# Output of a DFT surrogate for materials that may not exist

Fm-3m PbF2(111) on Fm-3m Rb2TeCl6(111) by ML-r²SCAN+rVV10 with HSE06 band edges → valence-band offset (PbF₂ minus Rb₂TeCl₆) -0.69 eV
orthorhombic Sb₂S₃ (100) with a tetragonal LuVO₄ (100) overlayer by ML-r²SCAN+rVV10 with HSE06 band edges → valence-band offset (LuVO₄ minus Sb₂S₃) -2.73 eV
rhombohedral GeSb₂Te₄ (0001) with a tetragonal ZrSiO₄ (110) overlayer by ML-r²SCAN+rVV10 with HSE06 band edges → valence-band offset (ZrSiO₄ minus GeSb₂Te₄) -4.69 eV
orthorhombic Sc₂S₃ (001) with a hexagonal MoTe₂ (0001) overlayer by ML-r²SCAN+rVV10 with HSE06 band edges → valence-band offset (MoTe₂ minus Sc₂S₃) 0.51 eV
P-3m1 BaMg2Bi2(0001) on Pn-3m Cu2O(111) by ML-r²SCAN+rVV10 with HSE06 band edges → valence-band offset (BaMg₂Bi₂ minus Cu₂O) 1.20 eV
F-43m ZnTe(110) on I-42d CuGaS2(101) by ML-r²SCAN+rVV10 with HSE06 band edges → valence-band offset (ZnTe minus CuGaS₂) 0.29 eV
Fm-3m Na2O(111) on P42/mnm MgF2(110) by ML-r²SCAN+rVV10 with HSE06 band edges → valence-band offset (Na₂O minus MgF₂) 6.47 eV
cubic CaTe (100) with an orthorhombic Si₂N₂O (110) overlayer by ML-r²SCAN+rVV10 with HSE06 band edges → valence-band offset (Si₂N₂O minus CaTe) -2.25 eV
hexagonal BeO (0001)B with an orthorhombic NdGaO₃ (110) overlayer, coincidence cell 3 by ML-r²SCAN+rVV10 with HSE06 band edges (remark: 4f levels left out) → valence-band offset (NdGaO₃ minus BeO) 0.44 eV
I4/mcm TlInTe2(100) on Fd-3m Si(110) by ML-r²SCAN+rVV10 with HSE06 band edges → valence-band offset (TlInTe₂ minus Si) -0.15 eV
tetragonal CaHBr (001) with an orthorhombic Ca₂SiO₄ (110) overlayer by ML-r²SCAN+rVV10 with HSE06 band edges → valence-band offset (Ca₂SiO₄ minus CaHBr) 0.25 eV
Fm-3m KCl(100) on Pnma LaGaO3(110) by ML-r²SCAN+rVV10 with HSE06 band edges → valence-band offset (KCl minus LaGaO₃) -0.28 eV